A neutral vacant Cu site (Va_Cu) in monoclinic CuBO3 (C2/m) (under copper-rich conditions) was studied in ML-r2SCAN meta-GGA, where its defect formation enthalpy ΔHf equals 3.92 eV.
Within ML-r2SCAN meta-GGA, a neutral C vacancy in Sr4Ir3C5 (C2/m) (C-rich) is found to have a defect formation enthalpy ΔHf of 1.52 eV.